Surrogate-model predictions for materials that may not exist (not calculations).

the orthorhombic Bi₂SiO₅ (100)/orthorhombic Y₃TaO₇ (100) heterointerface, lattice match 3 was studied in ML-r²SCAN+rVV10 with HSE06 band edges, where its VBO (Bi₂SiO₅ − Y₃TaO₇) equals -0.52 eV.

Ta7V3Si3Ge3Mo3 (R3m) was studied in ML-DFT-r2SCAN, where its estimated energy band gap equals 0.00 eV.

Within ML-DFT-HSE06, a Se_As center in As₄Cu₆S₁₂Sn₃ (R3) (remark: further charges may be stable) is found to have a transition level ε(0/-1) measured from the VBM of 0.59 eV.

Within ML-r²SCAN+rVV10 with HSE06 band edges, LiF (110) with an Ir (001) overlayer is found to have an electron Schottky barrier of 6.36 eV.

Within ML-r²SCAN+rVV10 with HSE06 band edges, the orthorhombic AlInN₂ (010) [wurtzite (10-10)]/rhombohedral Sb₂Te₂Se (0001) heterointerface is found to have a VBO (AlInN₂ − Sb₂Te₂Se) of -1.11 eV.

Within ML-r²SCAN with HSE06 band edges, β-Ga₂O₃ (001) contacted by RhIn (remark: this method failed a lab check) is found to have an electron Schottky barrier of 0.95 eV.

the cubic LiBr (100)/cubic InAs (110) heterointerface, lattice match 2 was studied in ML-r²SCAN+rVV10 with HSE06 band edges, where its VBO (LiBr − InAs) equals -2.25 eV.

baddeleyite-structured ZrO₂ (001) with a Cu (001) overlayer was studied in ML-r²SCAN+rVV10 (remark: this method failed a lab check), where its work of separation equals 1.20 J/m^2.

Within ML-DFT-HSE06, GeO₁₆Si₆Ti (P-3) is found to have a high-frequency dielectric constant ε_∞ of 2.62.

the Al₀.₆₈₇₅Ga₀.₃₁₂₅P₀.₈₁₂₅Sb₀.₁₈₇₅/Ge heterojunction, (110) orientation, at the in-plane lattice constant of GaAs was studied in ML-HSE06 + SOC (remark: this method failed a lab check), where its VBO (Al₀.₆₈₇₅Ga₀.₃₁₂₅P₀.₈₁₂₅Sb₀.₁₈₇₅ − Ge) equals -0.99 eV.

The (21-31) surface of BY3O6 (R-3) was studied in ML-RPBE, where its E_ads(H) from RPBE equals 0.25 eV.

Within ML-DFT-r2SCAN, Ba₂NbO₆Y(010) surface (P2₁/c) (from the bulk band edges) is found to have an E_vac − E_VBM of 6.15 eV.

Sr2Mn(SeO3)3 (P-1) (at 300 K) was studied in ML-r²SCAN+U, where its lattice thermal conductivity κ_pure of isotopically pure material equals 1.26 W/(m K).

BeMn on amorphous SiO2 was studied in ML-DFT-r2SCAN (remark: a learned potential made the glass; this method failed a lab check), where its effective gate work function φ_m,eff equals 3.98 eV.

Within ML-r²SCAN with HSE06 band edges, AlN (10-10) contacted by LaB₆ (remark: this method failed a lab check) is found to have an electron Schottky barrier of 2.41 eV.

Within ML-r²SCAN+rVV10, monolayer Bi2Te3 on Nb(100) is found to have an energy per unit area to separate the interface into unrelaxed slabs of 4.19 J/m^2.